Calculated results with some random noise added

Task: estimate the approximate r2SCAN result for Sb in interstitial configuration in the +1 charge state in β-Si3N4.
Answer: migration barrier (along [0 0 1]) 0.2 eV

Task: estimate the approximate r2SCAN result for interstitial B diffusion in Y3Al5O12 in Ia-3d (garnet, charge +3).
Answer: migration energy (in all three dimensions) 1.49 eV

Q: What does approximate HSE06 give for C_int with charge 0 in zinc-blende GaP?
A: The long-range migration barrier (in all three dimensions) is 0.94 eV.

Q: What does approximate HSE06 give for vacancy-mediated N_O (V_O partner) [+1] in La2O3 in P-3m1 (hexagonal)?
A: The activation energy for migration (within the (0 0 1) plane) is 0.84 eV.

Task: estimate the approximate r2SCAN result for Ru migration by the interstitial mechanism in TiO2 in P42/mnm (rutile, charge +4, unpaired electrons: 2) (remark: r2SCAN's barrier changed by -0.53 eV from the smaller supercell to the larger, so it may not be converged in the cell's size).
Answer: migration barrier (within the (0 0 1) plane) 1.59 eV

Task: estimate the approximate r2SCAN result for In_Ag with a neighbouring V_Ag in Ag (fcc).
Answer: hopping barrier for long-range diffusion (in all three dimensions) 0.69 eV

Q: What does approximate HSE06 give for the +3 state of interstitial Sb in BN in F-43m (zinc-blende) (remark: r2SCAN's barrier changed by -0.38 eV from the smaller supercell to the larger, so it may not be converged in the cell's size)?
A: The activation energy for migration (in all three dimensions) is 6.5 eV.

Task: estimate the approximate r2SCAN result for He in interstitial configuration [0] in Si in Fd-3m (diamond-cubic).
Answer: migration barrier (in all three dimensions) 1.23 eV

Q: What does approximate r2SCAN give for mobile interstitial W [+1] in ZnSe (zinc-blende, unpaired electrons: 1) (remark: The search reached its limit of time before it had tried every likely hop, so a lower path is likelier than usual; If the spin changes on the way, to 3 unpaired electrons, the barrier in r2SCAN could be as low as 0.72 eV)?
A: The hopping barrier for long-range diffusion (in all three dimensions) is 1.13 eV.

Task: estimate the approximate HSE06 result for He interstitial carrying total charge 0 in zinc-blende ZnS.
Answer: long-range migration barrier (in all three dimensions) 0.82 eV

Q: What does approximate r2SCAN give for the P interstitial in charge state +5 in LiTaO3 (rhombohedral) (remark: In r2SCAN a form with the displaced host atom further from the guest, or the host further rearranged, lies up to 1.1 eV below the lowest compact form; The lowest form's or the saddle's largest moves, in the smaller cell and then in HSE06, add up to over 0.8 Å, so HSE06's value is less sure)?
A: The migration energy (in all three dimensions) is 2.45 eV.

Q: What does approximate r2SCAN give for vacancy-mediated Re_Co (V_Co partner) in fluorite-type CoSi2?
A: The rate-limiting migration barrier (in all three dimensions) is 2.85 eV.

Q: What does approximate HSE06 give for migration of interstitial sulfur in Ge in Fd-3m (diamond-cubic, charge 0)?
A: The long-range migration barrier (in all three dimensions) is 1.46 eV.

Q: What does approximate r2SCAN give for interstitial H diffusion in Ga2O3 in C2/m (β-phase, charge +1)?
A: The migration barrier (along [0 1 0]) is 0.41 eV.

Task: estimate the approximate r2SCAN result for In_Ca–V_Ca pair, q = -1 in CaF2 (fluorite-type).
Answer: rate-limiting migration barrier (in all three dimensions) 2.38 eV

Task: estimate the approximate r2SCAN result for the 0 state of Ni in interstitial configuration in wurtzite BeO.
Answer: kinetic barrier to long-range diffusion (within the (0 0 1) plane) 0.33 eV

Task: estimate the approximate HSE06 result for oxygen migration by the vacancy mechanism in AlN in P63mc (wurtzite, on N's site, paired with a vacancy of N, charge +2) (remark: The guest and the vacancy have formal charges of one sign, so they may repel, and be kept together only by the definition).
Answer: migration barrier (within the (0 0 1) plane) 4.4 eV

Task: estimate the approximate r2SCAN result for interstitial Ta atoms carrying total charge +3 in wurtzite ZnO (remark: In r2SCAN a form with the displaced host atom further from the guest, or the host further rearranged, lies up to 0.6 eV below the lowest compact form; In r2SCAN, at the highest saddle, a mostly filled level lies 0.18 eV above the host's conduction edge, so with that method's gap the defect may not hold this charge there).
Answer: long-range migration barrier (within the (0 0 1) plane) 1.48 eV

Task: estimate the approximate r2SCAN result for interstitial fluorine diffusion in NiSi in Pnma (orthorhombic).
Answer: hopping barrier for long-range diffusion (along [0 1 0]) 0.28 eV

Task: estimate the approximate r2SCAN result for Ta interstitial in charge state 0 in bulk 2H-MoS2 (unpaired electrons: 5) (remark: In r2SCAN a form with the displaced host atom further from the guest, or the host further rearranged, lies up to 0.6 eV below the lowest compact form; If the spin changes on the way, to 1 unpaired electrons, the barrier in r2SCAN could be as low as 1.76 eV; If the spin changes on the way, to 3 unpaired electrons, the barrier in r2SCAN could be as low as 1.78 eV).
Answer: hopping barrier for long-range diffusion (within the (0 0 1) plane) 2.53 eV

Task: estimate the approximate r2SCAN result for K(i)(+1) in zinc-blende GaAs.
Answer: migration barrier (in all three dimensions) 1.47 eV

Q: What does approximate r2SCAN give for Zn(Rh) diffusing via V(Rh) in fcc Rh?
A: The energy barrier for diffusion (excluding formation) (in all three dimensions) is 1.19 eV.

Task: estimate the approximate HSE06 result for La in interstitial configuration with charge +3 in ZrSiO4 in I41/amd (zircon-type) (remark: In r2SCAN a form with the displaced host atom further from the guest, or the host further rearranged, lies up to 0.2 eV below the lowest compact form).
Answer: migration barrier (along [0 0 1]) 1.89 eV

Task: estimate the approximate HSE06 result for vacancy-mediated O_C (V_C partner) in charge state -1 in C in Fd-3m (diamond-cubic, unpaired electrons: 3) (remark: The lowest form's or the saddle's largest moves, in the smaller cell and then in HSE06, add up to over 0.8 Å, so HSE06's value is less sure; If the spin changes on the way, to 1 unpaired electrons, the barrier in r2SCAN could be as low as 4.81 eV; If the spin changes on the way, to 1 unpaired electrons, the barrier in HSE06 could be as low as 5.16 eV).
Answer: rate-limiting migration barrier (in all three dimensions) 5.71 eV